A fitted model's guesses for materials that may not exist.

Task: estimate the ML-r²SCAN+U result for K2Ba4Ni5TeO18 [P-3m1] (at T = 300 K).
Answer: isotopically pure lattice thermal conductivity 2.02 W/(m K)

Q: What does ML-r²SCAN+rVV10 give for AgCdAlTe3 [I-42d] (temperature: 300)?
A: The mean lattice thermal conductivity with one isotope of each element at 300 K by the Boltzmann equation in r2SCAN is 1.51 W/(m K).

Q: What does ML-r²SCAN give for MgNb2S4 [Pnnm] (at T = 300 K)?
A: The isotopically pure lattice thermal conductivity is 15.5 W/(m K).

Q: What does ML-r²SCAN+rVV10 give for HgZn2Se3 [Cmc21] (at T = 300 K)?
A: The isotopically pure lattice thermal conductivity is 1.55 W/(m K).